Surrogate-model predictions

- P4/mmm CoPt(001) deposited on Fm-3m PbSe(100): ML-r²SCAN+rVV10 (remark: this method failed a lab check: work of separation) work per unit area to separate the interface into two free surfaces 2 J/m²
- Fm-3m Ir(110) deposited on I4/mmm TaNi2(112): ML-r²SCAN+rVV10 work per unit area to separate the interface into two free surfaces 6.5 J/m²
- R-3m RbLaO2(0001) on Cmcm BaZnOS(110): ML-r²SCAN+rVV10 work per unit area to separate the interface into two free surfaces 0.4 J/m²
- Pm-3m Ti3AlC(100) on P63/mmc WSe2(0001): ML-r²SCAN+rVV10 (remark: this method failed a lab check: work of separation) work per unit area to separate the interface into two free surfaces 0.9 J/m²
- Ag(001) on Mo5Si3(101) (W5Si3 structure): ML-r²SCAN+rVV10 (remark: this method has passed no lab check, and failed one on pairs that react) reversible work per unit area to separate the interface into two free surfaces 2.4 J/m²
- I-42m V3S(100) deposited on P4/nmm NdOCl(001): ML-r²SCAN+rVV10 (remark: this method failed a lab check: work of separation) work per unit area to separate the interface into two free surfaces 0.9 J/m²
- I4/mcm Ta2Ni(211) deposited on Fm-3m CsH(110): ML-r²SCAN+rVV10 (remark: this method failed a lab check: work of separation) work per unit area to separate the interface into two free surfaces 1.2 J/m²
- Pm-3m CoAl(110) deposited on F-43m InP(100): ML-r²SCAN+rVV10 (remark: this method failed a lab check: work of separation) work per unit area to separate the interface into two free surfaces 2.5 J/m²
- P63/mmc TiSe(10-10) on Fd-3m Lu2Ti2O7(110): ML-r²SCAN+rVV10 (remark: this method failed a lab check: work of separation) work per unit area to separate the interface into two free surfaces 0.8 J/m²
- P-6m2 ZrTe(10-11) on I-42d CuGaS2(110): ML-r²SCAN+rVV10 (remark: this method failed a lab check: work of separation) work per unit area to separate the interface into two free surfaces 2 J/m²
- P2/c NiWO4(120) deposited on R-3m Al4C3(0001): ML-r²SCAN+rVV10 work per unit area to separate the interface into two free surfaces 1.2 J/m²
- film of Mg(0001) on SnO2(110) (rutile structure): ML-r²SCAN+rVV10 (remark: this method failed a lab check: a work of adhesion's change between two substrates) reversible work per unit area to separate the interface into two free surfaces 2.6 J/m²
- P-6m2 TaN(10-10) deposited on Cmcm ZrSi2(021): ML-r²SCAN+rVV10 work per unit area to separate the interface into two free surfaces 1.3 J/m²
- P63/mmc VP(10-10) deposited on P213 OsSi(100): ML-r²SCAN+rVV10 (remark: this method failed a lab check: work of separation) work per unit area to separate the interface into two free surfaces 3.1 J/m²
- Fd-3m SrPd2(111) on Pm-3m HfIr3(111): ML-r²SCAN+rVV10 work per unit area to separate the interface into two free surfaces 3.1 J/m²
- Pnma SnS(100) deposited on I4/mmm Ca4As2O(101): ML-r²SCAN+rVV10 work per unit area to separate the interface into two free surfaces 0.8 J/m²
- Pm-3m HoRh(111) deposited on Fd-3m LaPt2(111): ML-r²SCAN+rVV10 work per unit area to separate the interface into two free surfaces 3.1 J/m²
- P63/mmc Sr(0001) deposited on Pnma K2SO4(001): ML-r²SCAN+rVV10 (remark: this method failed a lab check: work of separation) work per unit area to separate the interface into two free surfaces 0.4 J/m²
- Cmcm NbB(111) deposited on Pm-3m YZn(110): ML-r²SCAN+rVV10 work per unit area to separate the interface into two free surfaces 3.1 J/m²
- Fm-3m HoTe(100) on R-3m KLaTe2(10-14): ML-r²SCAN+rVV10 (remark: this method failed a lab check: work of separation) work per unit area to separate the interface into two free surfaces 0.5 J/m²
- Pm-3m ScPt(110) on Pm-3m ErMg(111): ML-r²SCAN+rVV10 work per unit area to separate the interface into two free surfaces 2.5 J/m²
- P63/mmc Be(10-11) on Pm-3m Cu3Au(110): ML-r²SCAN+rVV10 work per unit area to separate the interface into two free surfaces 3.2 J/m²
- film of Na(110) on CoSi2(111) (fluorite structure): ML-r²SCAN+rVV10 (remark: this method has passed no lab check, and failed one on pairs that react) reversible work per unit area to separate the interface into two free surfaces 1.8 J/m²
- Pm-3m TiTc(110) deposited on P-3m1 Sb2Te(0001): ML-r²SCAN+rVV10 work per unit area to separate the interface into two free surfaces 1.8 J/m²